Crystal; Symmetry; Theory; Electronic polarisability [Å³ per formula unit]
Ge2RuO6; Pbcn; ML-HSE; 13